All values below are estimates from a machine-learned model of what the named method would give, not calculations or measurements. Some random noise has been added.

Entry for a single Au interstitial at the buried interface of Eu-covered Si(001) (remark: an idealized interface): ML-predicted r2SCAN interfacial dopant segregation energy = about -6.77 eV.
For the binding energy (drop in energy from two distant neutral defects to one neutral pair) of the nearest-neighbour pair of Hf substituting for Si and a substitutional Li atom in Si (Fd-3m), ML-predicted HSE06 yields about 2.69 eV.
With the ML-predicted r2SCAN+rVV10 functional, the relaxed work of separation (impurity left on the energetically preferred surface) for B-ended aluminium diboride-type TiB2(0001) coated with Li(110), with B at a coverage of 3/4 ML at the boundary (remark: this method has passed no lab check, and failed one on pairs that react) works out to 3.5 J/m².
The entry for monolayer WS2 with an empty W lattice site sitting right next to one B atom in place of a host W atom records the ML-predicted HSE06 neutral binding energy (referenced to the two isolated neutral defects, positive if pairing is favoured) as 1.5 eV.
System: an extra W atom between lattice sites at the boundary between Ge(001) and a film of ZrGe2 (remark: an idealized interface); functional: ML-predicted r2SCAN; interfacial dopant segregation energy: about -4.0 eV.
In the case of the Pd(111)/polar orthorhombic hafnia-type ZrO2(210) stack with 2.6e14 Ti atoms per square centimetre between the layers (remark: not checked against measurements), the relaxed separation work from ML-predicted r2SCAN is 1.6 J/m2.
Property: neutral complex binding energy; system: the Na-on-Mo substitution and one Cl atom in place of a host S atom in adjacent positions in the MoS2 (P63/mmc) lattice; ML-predicted HSE06 value: about 2.2 eV.
Within the ML-predicted HSE06 approximation, the interstitial trapping energy for a single W interstitial bound to the dopant-decorated vacancy Ge4V in silicon (remark: all defects neutral) takes the value about 2.8 eV.
Using ML-predicted HSE06, we find that the pair dissociation energy (energy needed to split the neutral pair into isolated neutral defects) for an extra Mo atom between lattice sites directly beside one Si atom in place of a host O atom in α-Al2O3 is about 5.25 eV.
The bulk-to-interface transfer energy (dopant energy at the best interface site minus that in the semiconductor) obtained with ML-predicted r2SCAN for one Mg atom in place of a host Si atom at the Mo/Si(001) interface (remark: an idealized interface) is -2.8 eV.
The table lists the ML-predicted HSE06 total binding energy (neutral cluster relative to all its separate neutral parts, positive if bound) for a complex of one vacancy and one Be and three In on adjoining lattice sites in Si (Fd-3m) as 6.63 eV.
Question: For interstitial B paired with Au at a site normally held by Si at nearest-neighbour distance in SiGe, ordered as zinc blende (the real alloy is random), what is the neutral-pair binding energy (positive when the pair is more stable than its separate neutral parts) in ML-predicted HSE06? Answer: 2.7 eV.
As for As occupying one W site and substitutional Br on the S site on neighbouring sites in monolayer WS2, the neutral-pair binding energy with ML-predicted HSE06 comes out at 2.8 eV.
The ML-predicted r2SCAN+rVV10 value of the work of separation after relaxation for the Au(001)-on-Al-ended 211 MAX-type Nb2AlC(0001) interface carrying 13.0 atoms of H per square nanometre (remark: this method has passed no lab check, and failed one on pairs that react) is 1.3 J/m2.
The ML-predicted r2SCAN+rVV10 interfacial work of separation for TiAl(101) on NiGe(111) (MnP structure) with O at 0.39 monolayer coverage trapped beneath the film (remark: this method has passed no lab check, and failed one on pairs that react) is 1.43 J/m².
With exchange and correlation described by ML-predicted r2SCAN, the solute segregation energy (energy with the dopant at its preferred interface site less that with it in the semiconductor) for an interface between Hf3Ge2 and Ge(110) containing a single Zr interstitial (remark: an idealized interface) is -3.4 eV.
